{"compound": "Ga2S2Te", "space_group": "I4_1md", "method": "ML-r2SCANh", "ε∞": 5.64}
{"compound": "BaLa2Se4", "space_group": "C2", "method": "ML-r2SCAN and r2SCAN+rVV10", "ε∞": 6.66}
{"compound": "CdDy2S4", "space_group": "Fd-3m", "method": "ML-r2SCAN and r2SCAN+rVV10", "ε∞": 5.61}
{"compound": "La2Pt3O9", "space_group": "C2/m", "method": "ML-r2SCANh", "ε∞": 5.76}
{"compound": "P4SeY", "space_group": "P2_1/m", "method": "ML-DFT-r2SCAN", "ε∞": 10.2}
{"compound": "Fe(Br2AsO2)3", "space_group": "R-3", "method": "ML-r2SCAN+rVV10 and HSE06", "ε∞": 3.58}
{"compound": "La2Mn4O11", "space_group": "C2/c", "method": "ML-DFT-r2SCAN", "ε∞": 5.97}
{"compound": "AlBa2O6Ta", "space_group": "Fm-3m", "method": "ML-DFT-r2SCAN", "r2SCAN-calculated ε_inf": 4.31}